Properties predicted by machine learning for possibly hypothetical materials (not first-principles results):

[ML-r²SCAN] Fe3CoB3 (Pmc2_1): B/G ratio = 1.66